Neural-network predictions for real and hypothetical materials (not first-principles results)

The (210) surface of Y2MgCu2 (P4/mbm) was studied in ML-r2SCAN, where its electron work function equals 3.43 eV.